Calculated results with some random noise added

Q: What does approximate HSE give for diffusion of interstitial potassium in zincblende zinc telluride (+1 charge state) (remark: The lowest form's or the saddle's largest moves, in the smaller cell and then in HSE06, add up to over 0.8 Å, so HSE06's value is less sure)?
A: The migration barrier (in all three dimensions) is 1.7 eV.

Task: estimate the approximate r²SCAN result for Ge migration by the interstitial mechanism in SiC (space group F-43m) (3C, charge +4).
Answer: migration barrier (in all three dimensions) 4.16 eV